Machine-learning estimates, not calculations

- HfZrO4 (space group Pc), C on Zr's site next to interstitial Fe, an ordered alloy: ML-estimated HSE06 hybrid DFT (remark: shallow levels aren't counted) transition level below conduction band (+5/+4) 5.03 eV